Source of all values: a machine-learned model estimating the named method's output, not calculations or measurements. Some random noise has been added.

The estimated HSE06 result for the binding energy (drop in energy from two distant neutral defects to one neutral pair) of the first-neighbour pair formed by Pd substituting for Si and Mo at an interstitial site in Si (Fd-3m) is 2.04 eV.
Estimated r2SCAN predicts the interfacial segregation energy for a single Te atom replacing Si at the buried interface of V2C (relaxed from COD 1533881)-covered Si(001) (remark: an idealized interface) to be -2.3 eV.
Modelling a defect pair in GaN with P on the N sublattice next to As on the N sublattice with estimated HSE06, one finds that the pairing energy (isolated neutral defects minus neutral pair, positive if bound) is 0.20 eV.
For the Ti interstitial in the first coordination shell of the S-on-O substitution in rhombohedral LaAlO3, the pair binding strength (energy by which the neutral pair lies below its separate neutral constituents) at the estimated HSE06 level of theory is about 0.9 eV.
If you need the relaxed separation work (lower of the values for leaving the impurity on the film or on the substrate) for a layer of RuAl(110) on a substrate of TiC(001) (rock salt structure) with S at 0.83 monolayer coverage sandwiched between them (remark: this method has passed no lab check, and failed one on pairs that react), estimated r2SCAN+rVV10 gives about 2.1 J/m².
The value we adopt for the estimated HSE06 trapping energy (energy released when the neutral cluster binds one more neutral interstitial) of the defect in Ge (Fd-3m) made by adding one Cl atom in an interstitial position to the Se4V complex is 1.9 eV.
The interfacial segregation energy (energy at the preferred interface site, taking the semiconductor interior as zero) for In substituting for Si at the Lu5Si3/Si(001) interface (remark: an idealized interface), according to estimated r2SCAN, is about -1.5 eV.
The relaxed interfacial work of separation for the interface between K(110) and FeB-type TiSi(001) containing 1.3e15 S atoms per square centimetre (remark: this method has passed no lab check, and failed one on pairs that react), according to estimated r2SCAN+rVV10, is 1.8 J/m².
Note on Br on the S sublattice paired with Au at a site normally held by W at nearest-neighbour distance in monolayer WS2: pair binding energy (neutral charge states, negative if unbound) with estimated HSE06 is about 2.9 eV.
The value we adopt for the estimated r2SCAN segregation energy (energy change on moving the dopant from inside the semiconductor to its most stable interface site) of an interface between Sc3Si5 and Ge(001) containing substitutional Zn on the Ge site (remark: an idealized interface) is about -1.3 eV.
The predicted relaxed work of separation for the interface between Sb(0001) and wurtzite-type GaN(11-20) containing an amount of S equivalent to 1.14 ML (remark: not checked against measurements), using estimated r2SCAN, is 0.1 J/m².
The short answer is that the estimated r2SCAN relaxed work of separation (cost per unit area of detaching the film, with the impurity on the more favourable face) for Na(110) on N-ended TaN(11-21) (ε-TaN structure) with 2.9e14 Mg atoms per square centimetre where the two meet (remark: not checked against measurements) is 0.8 J/m2.
Our estimated HSE06 estimate of the pair binding strength (energy by which the neutral pair lies below its separate neutral constituents) for the nearest-neighbour pair of an interstitial Na atom and Ag occupying one Si site in Si is 1.3 eV.
